Cd3SbO7Ga (Pna2_1) / ML-DFT (r2SCAN) / V/N 12.7 Å3/atom
Sn8ZnCa4Ba3O24 (P-1) / ML-DFT (r2SCAN) / crystal binding energy relative to isolated atoms 5.13 eV atom⁻¹
Na4P2Te6 (C2/m) / ML-DFT (r2SCAN) / electron polaron coupling constant α 0.88
La2Sb (I4/mmm) / ML-r²SCAN+rVV10 / reflectivity at 550 nm 40.6 %
BaMg4Co2 (P42/mnm) / ML-DFT (r2SCAN) / root mean square (RMS) electron velocity on the Fermi surface 3.08 ×10⁵ m/s
PbC2O6 (Pa-3), calculated at 300 K / ML-DFT (r2SCAN) / phonon thermal diffusivity 0.50 mm²/s
SrLi2GeSe3O (Cm) / ML-r²SCAN shifted to the HSE06 gap + SOC / index of refraction at 589 nm 2.30
Nb3Cu2O10 (P2_1/c) / ML-DFT (r2SCAN) / shear sound velocity 3.76 km/s
ZrHf2N (R3m) / ML-DFT (r2SCAN) / K/G 1.86
InSi2Sn2GeTe9 (P1) / ML-r²SCAN+rVV10 / elastic tensor component C11 46 GPa
HfRhGa (Pnma) / ML-DFT (r2SCAN) / absorptive part of the interband relative permittivity at 0.5 eV 57
HoSr2SbO6 (I-42d) / ML-hybrid DFT (HSE06) / refractive index anisotropy (Δn) 0.010
Ti3VTe6 (R-3) / ML-DFT (r2SCAN) / molecular-field ordering temperature 161 K
GaMg5Ca6 (Immm) / ML-DFT (r2SCAN) / V/N 29.8 Å3/atom
Ir2RuY3 (P4/mmm) / ML-DFT (r2SCAN) / ρλ along the worst axis 16.0 ×10⁻¹⁶ Ω m²
CoFeBa2O6 (P3_121), (11-20) surface plane / ML-r²SCAN+U / filled surface-state level above Ev 0.289 eV